Surrogate-model predictions

| crystal | system | theory | complex binding energy (neutral pair from neutral constituents, positive means attraction) [eV] |
|---|---|---|---|
| ferroelectric orthorhombic HfO$_2$ | Na–vacancy defect pair (Na$_{\mathrm{Hf}}$–V$_{\mathrm{O}}$) | ML-HSE | 6.8 |